Machine-learning estimates, not calculations

Crystal	Symmetry	Case	Functional	Result
diamond cubic Si	Fd-3m	Bi on Si's site next to interstitial Cr	ML-HSE06 hybrid DFT	binding energy of the complex (Fermi level at the valence band maximum, isolated defects minus complex) -0.31 eV
beta-silicon nitride	-	oxygen substitutional on nitrogen adjacent to an antimony substitutional on silicon	estimated HSE06 hybrid DFT	binding energy of the complex ((O_N-Sb_Si)′′′′ from O_N′′′ + Sb_Si′, isolated defects minus complex) 0.84 eV
β-gallium oxide	No. 12	antimony substitutional on gallium adjacent to a tantalum substitutional on gallium	surrogate HSE06 hybrid DFT	binding energy of the complex ((Sb_Ga-Ta_Ga)•••• from Sb_Ga•• + Ta_Ga••, isolated defects minus complex) -1.26 eV
ferroelectric orthorhombic hafnium oxide	-	hafnium antisite on the oxygen site adjacent to a lutetium substitutional on hafnium	surrogate HSE06 hybrid DFT	binding energy of the complex (Fermi level in the middle of the gap, isolated defects minus complex) 1.1 eV
h-boron nitride	No. 194	aluminum substitutional on boron adjacent to a lanthanum substitutional on boron	ML-HSE06 hybrid DFT	binding energy of the complex ((Al_B-La_B)× from Al_B× + La_B×, isolated defects minus complex) 0.44 eV
monoclinic ordered Hf0.5Zr0.5O2	No. 7	hafnium vacancy adjacent to the zirconium vacancy, ordered arrangement of the alloy atoms	estimated HSE06 hybrid DFT	binding energy of the complex ((V_Hf-V_Zr)′′ from V_Hf′ + V_Zr′, isolated defects minus complex) 1.39 eV
CuAu-I ordered In0.5Ga0.5As	No. 115	sodium substitutional on gallium adjacent to an interstitial copper atom, ordered arrangement of the alloy atoms	surrogate HSE06 hybrid DFT	binding energy of the complex ((Na_Ga-Cu_i)× from Na_Ga′ + Cu_i•, isolated defects minus complex) 0.71 eV
bixbyite indium oxide	No. 206	interstitial carbon atom adjacent to the oxygen self-interstitial	ML-HSE06 hybrid DFT	binding energy of the complex (Fermi level at the conduction band minimum, isolated defects minus complex) 2.2 eV
rutile germanium dioxide	No. 136	fluorine substitutional on oxygen adjacent to a scandium substitutional on germanium	ML-HSE06 hybrid DFT	binding energy of the complex ((F_O-Sc_Ge)• from F_O• + Sc_Ge×, isolated defects minus complex) 0.57 eV
monoclinic IGZO	No. 10	scandium substitutional on indium adjacent to an interstitial fluorine atom, ordered arrangement of the alloy atoms	ML-HSE06 hybrid DFT	binding energy of the complex ((Sc_In-F_i)• from Sc_In× + F_i•, isolated defects minus complex) 0.38 eV
monoclinic zirconia	No. 14	sulfur substitutional on oxygen adjacent to an interstitial hydrogen atom	ML-predicted HSE06 hybrid DFT	binding energy of the complex ((S_O-H_i)••• from S_O•• + H_i•, isolated defects minus complex) 0 eV
germanium	-	substitutional gallium adjacent to substitutional ruthenium	ML-estimated HSE06 hybrid DFT	binding energy of the complex (neutral defects, isolated defects minus complex) 1.05 eV
wurtzite GaN	P63mc	Y on Ga's site next to interstitial F	estimated HSE06 hybrid DFT	binding energy of the complex ((Y_Ga-F_i)× from Y_Ga× + F_i×, isolated defects minus complex) 0.71 eV
α-quartz silica	-	tellurium substitutional on oxygen adjacent to the silicon vacancy	surrogate HSE06 hybrid DFT	binding energy of the complex ((Te_O-V_Si)•• from Te_O•• + V_Si×, isolated defects minus complex) 10.4 eV
3C-silicon carbide	No. 216	bismuth substitutional on silicon adjacent to a sulfur substitutional on carbon	ML-estimated HSE06 hybrid DFT	binding energy of the complex (Fermi level at the valence band maximum, isolated defects minus complex) -1.38 eV
diamond (carbon)	-	carbon self-interstitial adjacent to an interstitial oxygen atom	surrogate HSE06 hybrid DFT	binding energy of the complex ((C_i-O_i)′ from C_i′ + O_i×, isolated defects minus complex) 3.78 eV
rutile SnO2	P42/mnm	In on Sn's site next to interstitial Li	estimated HSE06 hybrid DFT	binding energy of the complex ((In_Sn-Li_i)× from In_Sn′ + Li_i•, isolated defects minus complex) 0.58 eV
zinc-blende SiGe	F-43m	S on Si's site next to interstitial H, an ordered alloy	estimated HSE06 hybrid DFT	binding energy of the complex ((S_Si-H_i)′ from S_Si× + H_i′, isolated defects minus complex) 0.59 eV
corundum (alumina)	-	tantalum substitutional on aluminum adjacent to an interstitial sodium atom	ML-predicted HSE06 hybrid DFT	binding energy of the complex ((Ta_Al-Na_i)′′′ from Ta_Al′′ + Na_i′, isolated defects minus complex) 1.71 eV
wurtzite BeO	P63mc	B on Be's site next to interstitial Cl	ML-estimated HSE06 hybrid DFT	binding energy of the complex (Fermi level at the valence band maximum, isolated defects minus complex) -0.7 eV
tetragonal hafnium silicate	No. 141	magnesium substitutional on hafnium adjacent to an interstitial nitrogen atom	ML-estimated HSE06 hybrid DFT	binding energy of the complex ((Mg_Hf-N_i)• from Mg_Hf′ + N_i••, isolated defects minus complex) 3.55 eV
cubic Sc2O3	Ia-3	B on Sc's site next to Ti on Sc's site	surrogate HSE06 hybrid DFT	binding energy of the complex ((B_Sc-Ti_Sc)× from B_Sc× + Ti_Sc×, isolated defects minus complex) 0.35 eV
molybdenite (molybdenum disulfide)	No. 194	phosphorus substitutional on molybdenum adjacent to a strontium substitutional on molybdenum	surrogate HSE06 hybrid DFT	binding energy of the complex ((P_Mo-Sr_Mo)× from P_Mo× + Sr_Mo×, isolated defects minus complex) 1.18 eV
2H-WS2	P63/mmc	interstitial C next to interstitial Na	surrogate HSE06 hybrid DFT	binding energy of the complex ((C_i-Na_i)′ from C_i′′ + Na_i•, isolated defects minus complex) 1.58 eV